# Learned estimates of DFT results for real and hypothetical materials (not calculations)

At the ML-r²SCAN level, Cs₃ScV₂O₈ (space group P3̄m1) shows a m_e* of 1.68 m₀.
At the ML-r²SCAN level, ordered Sn₀.₅Ge₀.₅F₃ (space group C2/c) shows a m_e* of 0.91 m₀.
At the ML-r²SCAN level, ScAlTe2Se (space group Cc) shows a m_e* of 0.90 m₀.
According to ML-r²SCAN, Ca₁₃Cd₄O₁₇ (space group P4/mmm) has a m_e* of 0.39 m₀.
At the ML-r2SCAN+rVV10 level, Rb₂Bi₂S₃F₂ (space group C2/m) shows a m_e* of 0.39 m₀.
According to ML-r2SCAN+U, SrCaNi(PO₄)₂ (space group P1̄) has a m_e* of 33 m₀.
According to ML-r²SCAN, K₃Rb₃Be₂ZnF₁₂ (space group P1̄) has a m_e* of 0.61 m₀.
According to ML-r²SCAN, BaV(BF₄)F₆ (space group Pnma) has a m_e* of 27.3 m₀.
At the ML-r2SCAN+rVV10 level, Hf₆H₂₁C₁₁SO₁₆ (space group C2) shows a m_e* of 14.1 m₀.
At the ML-r²SCAN level, Cs₂C₃HO₃N₃·2H₂O (space group Imm2) shows a m_e* of 2.27 m₀.
At the ML-r2SCAN+rVV10 level, C₁₂H₂₀N₁₀O₆Zn (space group P1̄) shows a m_e* of 9.6 m₀.
At the ML-r2SCAN+rVV10 level, CsRbAg₂HfS₄ (space group P2) shows a m_e* of 0.46 m₀.
According to ML-r2SCAN+rVV10, CsKLiSb (space group P-42m) has a m_e* of 0.228 m₀.
At the ML-r²SCAN level, TlC₃ON₃ (space group C2/c) shows a m_e* of 3.6 m₀.
At the ML-r2SCAN+rVV10 level, C₆H₅Br₃Se (space group C2/c) shows a m_e* of 1.62 m₀.
At the ML-HSE06 + spin-orbit coupling level, Ag₂ZnSnSe₃S (space group Cm) shows a m_e* of 0.110 m₀.
According to ML-r²SCAN, ordered Rb₃.₅Na₀.₅ZnO₃ (space group P1̄) has a m_e* of 0.42 m₀.
At the ML-r2SCAN+rVV10 level, Rb₃Br₂Cl (space group P3̄m1) shows a m_e* of 0.40 m₀.
At the ML-r2SCAN+rVV10 level, Rb7LiZn3Br14 (space group Cmc21) shows a m_e* of 0.42 m₀.
At the ML-r²SCAN level, LaY₃Sc₄O₁₂ (space group Pm) shows a m_e* of 2.66 m₀.
According to ML-r2SCAN+rVV10, KCOF₃ (space group P3̄m1) has a m_e* of 0.69 m₀.
According to ML-r²SCAN, CsLiCrO₄ (space group F4̄3m) has a m_e* of 4.7 m₀.
According to ML-r2SCAN+rVV10, SrYAuTe₃ (space group Cmc2₁) has a m_e* of 0.55 m₀.
According to ML-r2SCAN+U, BaLiLuCo₂O₆ (space group P2₁) has a m_e* of 10.3 m₀.